Surrogate-model predictions

Q: What does ML-predicted HSE06 give for one Au atom in place of a host C atom next to N occupying one C site in 3C-SiC (remark: shallow levels aren't counted)?
A: The position of the 0/-1 level above the VBM is 1.61 eV.

Q: What does ML-predicted HSE06 give for a nearest-neighbor pair of interstitial nickel and cadmium on the aluminum site in α-Al2O3 (R-3c) (remark: shallow levels aren't counted)?
A: The position of the +1/0 level above the VBM is 3.29 eV.

Q: What does estimated HSE06 give for the Sr_Si-Cu_i pair in low quartz (SiO2) (remark: shallow levels aren't counted)?
A: The transition level above valence band (+2/+1) is 0.54 eV.

Q: What does ML-predicted HSE06 give for Ca on Ga's site next to Zr on Ga's site in wurtzite GaN (remark: shallow levels aren't counted)?
A: The +1/0 level relative to the VBM is 0.15 eV.

Task: estimate the ML-estimated HSE06 result for a single Co interstitial as a nearest neighbour of S substituting for O in monoclinic HfO2 (remark: shallow levels aren't counted).
Answer: transition level above valence band (+5/+4) 1.18 eV

Q: What does ML-estimated HSE06 give for a complex of P at an O site and Ta in place of one Zr atom in monoclinic ZrO2 (P21/c) (remark: shallow levels aren't counted)?
A: The +4/+3 level relative to the VBM is 2.25 eV.

Task: estimate the ML-HSE06 result for a vacancy of Ga next to interstitial F in β-Ga2O3 (C2/m) (remark: shallow levels aren't counted).
Answer: transition level above valence band (0/-2) 1.99 eV

Q: What does ML-estimated HSE06 give for the La_Hf-Sr_Zr complex in HfZrO4 (Pc) (an ordered alloy) (remark: shallow levels aren't counted)?
A: The thermodynamic 0/-1 level above the valence band is 0.86 eV.